Estimated by a model fitted to DFT

TaNi2(110) on top of Cu(100) by estimated r2SCAN+rVV10 => ideal work of separation 3.8 J m-2
NiSi(001) on top of CaO(100) by estimated r2SCAN+rVV10 (remark: this method failed a lab check: work of separation) => ideal work of separation 1.47 J m-2
CoGe2(110) on top of TaB2(10-11) by estimated r2SCAN+rVV10 => ideal work of separation 2.77 J m-2
Co2MnSn(111) on top of Ni2Si(101) by estimated r2SCAN+rVV10 => ideal work of separation 4.44 J m-2
Fd-3m LuIr2(111) on P63/mmc Ti2GaN(10-11) by estimated r2SCAN+rVV10 => ideal work of separation 3.98 J m-2
Zr(0001) on top of Ni3Se2(10-11) by estimated r2SCAN+rVV10 => ideal work of separation 3.11 J m-2
ZrSi(010) on top of BaSiN2(010) by estimated r2SCAN+rVV10 (remark: this method failed a lab check: work of separation) => ideal work of separation 0.61 J m-2
CoGe2(110) on top of Au(110) by estimated r2SCAN+rVV10 => ideal work of separation 2.63 J m-2
Sr2TiO4(001) on top of AgI(110) by estimated r2SCAN+rVV10 => ideal work of separation 0.35 J m-2
Ac(100) on top of MgB2(10-10) by estimated r2SCAN+rVV10 => ideal work of separation 3.26 J m-2
ZrMo2(111) on top of BeO(0001)B by estimated r2SCAN+rVV10 (remark: this method failed a lab check: work of separation) => ideal work of separation 2.87 J m-2
V3Sb(110) on top of KI(100) by estimated r2SCAN+rVV10 (remark: this method failed a lab check: work of separation) => ideal work of separation 0.68 J m-2
BaZnO2(01-12) on top of CaSe(100) by estimated r2SCAN+rVV10 => ideal work of separation 1.24 J m-2
TiRu(110) on top of Ti5Si3(10-10) by estimated r2SCAN+rVV10 => ideal work of separation 5.02 J m-2
TiSe(10-10) on top of RuAl(100) by estimated r2SCAN+rVV10 => ideal work of separation 4.12 J m-2
Mg(10-10) on top of SnO(001) by estimated r2SCAN+rVV10 (remark: this method failed a lab check: work of separation) => ideal work of separation 0.39 J m-2
PrCd(111) on top of Li(111) by estimated r2SCAN+rVV10 => ideal work of separation 1.23 J m-2
Cu2HgSiSe4(010) on top of monoclinic HfO2(10-1) by estimated r2SCAN+rVV10 => ideal work of separation 0.64 J m-2
KTaO3(110) on top of Ga2Se3(010) by estimated r2SCAN+rVV10 => ideal work of separation 0.98 J m-2
TaIr3(110) on top of NbGa3(001) by estimated r2SCAN+rVV10 => ideal work of separation 4.65 J m-2
Fe2B(001) on top of RuP2(010) by estimated r2SCAN+rVV10 (remark: this method failed a lab check: work of separation) => ideal work of separation 3.54 J m-2
TiGe2(111) on top of BaTe(100) by estimated r2SCAN+rVV10 (remark: this method failed a lab check: work of separation) => ideal work of separation 0.55 J m-2
PtCoO2(0001) on top of Zr2InN(0001) by estimated r2SCAN+rVV10 => ideal work of separation 7.11 J m-2
Tl(0001) on top of CuAl(11-2) by estimated r2SCAN+rVV10 => ideal work of separation 1.35 J m-2